Estimates, from a fitted model

For each compound: ML-estimated elastic constant C33 [GPa]; ML-estimated melting temperature T_m [K]; ML-estimated shear modulus [GPa]; ML-estimated formation enthalpy [eV/atom]
intermetallic Ta5Al3, 316 2226 93 -0.27
F2 (P63/mmc), 10.6 76.5 3.49 -0.22
GeFBr, 25.3 438 9.1 -1.36
Nd0.5Sm0.5, 61 1267 18.1 -0.06
barium manganese oxide Ba2MnO4, 166 1761 45.7 -2.68
Bi4Te6Pd3Se6, 52 919 15.2 -0.28
Hg2GaC4N5, 36.3 448 7.0 0.36
intermetallic LaCd2, 63 1227 21.6 -0.37
intermetallic VHg2, 133 1022 30.6 0.07
SiZn2, 147 991 51 -0.06
intermetallic Mn1.3Sn2.7, 112 887 36.6 -0.07
intermetallic NbBi, 168 1509 47.8 -0.08
Te0.4Se0.6O2, 71 791 17.3 -0.94
intermetallic Gd3Rh2, 106 1329 21.3 -0.67
Ti3C, 252 2144 74 -0.56
scandium germanide Sc3Ge, 133 1905 46.7 -0.67